Q: What does ML-hybrid DFT (HSE06) give for Se vacancy in BaCuSeF (P4/nmm) (remark: further charges may be stable)?
A: The (-1/0) charge transition level above the VBM is 2.19 eV.

Q: What does ML-DD-RSH-CAM give for the point defect K(Ba) in barium arsenate (Ba3(AsO4)2) (No. 166) (remark: further charges may be stable)?
A: The (-1/0) charge transition level above the VBM is 2.15 eV.

Task: estimate the ML-hybrid DFT (HSE06) result for Ga on Bi's site in BiSc2TaO8 (Cmmm) (remark: further charges may be stable).
Answer: (-1/0) charge transition level above the VBM 0.68 eV

Task: estimate the ML-hybrid DFT (HSE06) result for N on S's site in Li3VS4 (I-42m) (remark: further charges may be stable).
Answer: (-1/0) charge transition level above the VBM 0.99 eV